Learned estimates of DFT results for possibly hypothetical materials (not simulated directly).

ML-r2SCAN+U gives ZnNiPdO4 in P4_122 (evaluated at temperature T = 300 K) a phonon thermal conductivity of the isotopically pure crystal of 28 W m⁻¹ K⁻¹.

ML-r²SCAN predicts that (Nb,Ge)Ox-inserted amorphous SiO2/HfO2 (inserted cations: 75% Nb, 25% Ge) (remark: a learned potential made the glass; this method failed a lab check; the HfO2 is largely crystalline) has a shift in threshold voltage of -0.19 V.

ML-r2SCAN+rVV10 gives the (10-10) surface of PaCu2 in P6/mmm a vacuum work function of 4.2 eV.

ML-r²SCAN gives Sr2Ca3Zn2GeI10 in C2/m an ion-clamped dielectric constant (r²SCAN) of 4.1.

ML-r²SCAN gives a-Fe-P-B (13 at.% P and 11 at.% B, balance Fe) (remark: a learned potential made the glass; the modulus is about 15% above a fully relaxed glass's) a Young's modulus of 157 GPa.

ML-r²SCAN gives BaMg2Cd2Te5 in P-4m2 an effective hole mass of 0.8 m_e.

ML-r2SCAN+rVV10 gives melt-quenched amorphous Ge-Te-Sb-S (28 at.% Te, 21 at.% Sb and 12 at.% S, balance Ge) (remark: a learned potential made the glass) a formation energy per atom of 0.0 eV/atom.

ML-r2SCAN+rVV10 gives melt-quenched amorphous SiB3 (2.179 g/cm3) (remark: a learned potential made the glass) a Young's modulus of 189 GPa.